Output of a DFT surrogate for materials that may not exist (not simulated directly)

Q: What does ML-r2SCAN+rVV10 give for the (110) face of Hg2SbCl (space group I-42d, no. 122)?
A: The ionization potential is 5.25 eV.

Q: What does ML-r2SCAN meta-GGA give for glassy Al–Sb–Te (48 at.% Al, 17 at.% Sb and 35 at.% Te) (remark: a learned potential made the glass)?
A: The ε(0) is 15.5.